Learned estimates of DFT results for known or invented materials (not first-principles results).

ML-r2SCAN run on Ti2ZnN in R3m, #160 finished: minimum unscreened plasma energy over polarizations = 2.46 eV
ML-r2SCAN run on SrSePdGe2 in C222, #21 finished: minimum unscreened plasma energy over polarizations = 2.61 eV